Predictions of a model fitted to DFT for possibly hypothetical materials (not first-principles results).

Formula & Symmetry & Functional & Remark & top zone-centre optical mode [cm⁻¹] \\
\hline
tetragonal Y$_6$V$_2$W$_3$O$_{23}$ & I$\bar{4}$2m, no. 121 & ML-hybrid DFT (HSE06) & without LO-TO splitting & 983 \\